Surrogate-model predictions

surrogate DFT (r2SCAN) run on ordered ferroelectric HfO4Zr, Si interstitial migration, q = 0 finished: migration barrier = 1.29 eV